# Approximate values from a learned model for materials that may not exist

ML-r2SCAN+rVV10 run on amorphous 38.4ZnO–31.6WO3–13In2O3–16.9SiO2 (mol%) (remark: a learned potential made the glass) finished: mass density (ρ) = 5.77 g/cm^3
ML-r2SCAN+rVV10 with HSE06 band edges run on bcc W(110) on top of rhombohedral Bi2Se3(0001) (remark: this method failed a lab check) finished: n-type barrier height = -0.58 eV
ML-RPBE run on Na3V16TcO31 (space group Cmc21), (110) surface finished: RPBE-calculated oxygen adsorption energy ΔE_O* = -0.38 eV
ML-r2SCAN+U run on ZnNiTiO(PO4)2 (space group Pnma) finished: estimated bandgap = 3.27 eV
ML-r2SCAN+rVV10 run on amorphous Hf40S33Te27 (remark: a learned potential made the glass) finished: E-modulus = 57 GPa
ML-DFT (r2SCAN) run on AuPd5Mn4 (space group C2/m) finished: estimated bandgap = 0.00 eV
ML-r2SCAN+rVV10 run on SrTl2Sb4P4O20 (space group P-31m), temperature: 300 finished: r2SCAN-BTE orientationally averaged lattice thermal conductivity at 300 K in the isotopically pure limit = 1.20 W/m·K
ML-hybrid DFT (HSE06) run on Al2CoSe4 (space group I-4), hydrogen interstitial (remark: further charges may be stable) finished: (+1/0) level relative to the valence band maximum = 1.35 eV
ML-DFT (r2SCAN) run on YSbO4 (space group P-1), (10-2) surface finished: surface energy per unit area = 1.20 J m-2
an ML model of a dielectric-dependent hybrid + spin-orbit coupling run on KTa0.75Nb0.25O3/PbSnO3 on Ba0.5Pb0.5TiO3(001) (remark: this method failed a lab check) finished: electron barrier from the first layer into the second layer = 0.27 eV
ML-DFT (r2SCAN) run on NiZr4C3 (space group P63/mmc) finished: Drude plasma energy ħΩ_p = 2.81 eV
ML-DFT (r2SCAN) run on SnLi2P6O18 (space group P1) finished: average electron effective mass = 1.03 m_0
ML-r2SCAN+rVV10 run on amorphous Si82Ca18 oxynitride with 59% N (remark: a learned potential made the glass) finished: E-modulus = 147 GPa
ML-r2SCAN with HSE06 band edges run on Ni2B contact to Si(110) (remark: this method failed a lab check) finished: n-type barrier height = 0.53 eV
ML-DFT (r2SCAN) run on TaPt3 contact to GaP(110) finished: specific interface energy γ_i = 1.03 J m-2
ML-r2SCAN+rVV10 run on Rh(111) contact to ML SnS finished: work of adhesion W_adh for rigid separation = 2.05 J m-2